Estimates from a network trained on simulations for real and hypothetical materials (not calculations):

SrHfMoO$_6$ in P$\bar{3}$1c, #163 by ML-HSE06 hybrid DFT => electronic part of the relative permittivity (ε$_{el}$) 3.98